Estimates for ideal, clean interfaces

tetragonal germanium dioxide (100)/tellurium trioxide (11-20) interface | ML-predicted r2SCAN+rVV10 | ideal work of separation: 2.27 J m⁻²
Fm-3m ScSb(100) on R-3m PtCoO2(01-12) | ML-predicted r2SCAN+rVV10 | ideal work of separation: 2.17 J m⁻²
chromium tetraboride (001)/iron(110) interface | ML-predicted r2SCAN+rVV10 | ideal work of separation: 4.87 J m⁻²
molybdenum monoboride (001)/tetracalcium trialuminate (100) interface | ML-predicted r2SCAN+rVV10 (remark: this method failed a lab check: work of separation) | ideal work of separation: 1.08 J m⁻²
Pbcn V2C(110) on Pm-3m LaPb3(110) | ML-predicted r2SCAN+rVV10 | ideal work of separation: 3.2 J m⁻²
titanium disilicide (001) (Cmcm)/bismuth oxyselenide (112) interface | ML-predicted r2SCAN+rVV10 (remark: this method failed a lab check: work of separation) | ideal work of separation: 1.09 J m⁻²
gold(110)/Hf5Al3N(10-10) interface | ML-predicted r2SCAN+rVV10 | ideal work of separation: 3.62 J m⁻²
HoHg(100)/hafnium pentatelluride (010) interface | ML-predicted r2SCAN+rVV10 | ideal work of separation: 2.34 J m⁻²